Values estimated by a neural network for possibly hypothetical materials:

Q: What does ML-r2SCAN give for Ta3Ru on a-ZrO2, interfacial oxygen 7 nm⁻² (remark: a learned potential made the glass)?
A: The unrelaxed work of separation is 3.18 J/m2.

Q: What does ML-r2SCAN give for W3Ti on amorphous ZrO2 with 4.5 O/nm² between them (remark: a learned potential made the glass)?
A: The unrelaxed work of separation is 3.72 J/m2.

Task: estimate the ML-r2SCAN result for CrW on amorphous HfSiO4 (remark: a learned potential made the glass).
Answer: unrelaxed work of separation 1.85 J/m2

Q: What does ML-r2SCAN give for Mo3Ru on a-HfSiO4 (remark: a learned potential made the glass)?
A: The unrelaxed work of separation is 1.70 J/m2.

Task: estimate the ML-r2SCAN result for crystalline Cr3V on amorphous HfO2 with 2 O/nm² between them (remark: a learned potential made the glass).
Answer: unrelaxed work of separation 3.27 J/m2

Task: estimate the ML-r2SCAN result for La3Si on a-Al2O3 (remark: a learned potential made the glass).
Answer: unrelaxed work of separation 3.04 J/m2

Q: What does ML-r2SCAN give for BaGa on a-HfSiO4 (remark: a learned potential made the glass)?
A: The unrelaxed work of separation is 2.06 J/m2.

Q: What does ML-r2SCAN give for crystalline NbC on a-HfSiO4, interfacial oxygen 7 nm⁻² (remark: a learned potential made the glass)?
A: The unrelaxed work of separation is 1.46 J/m2.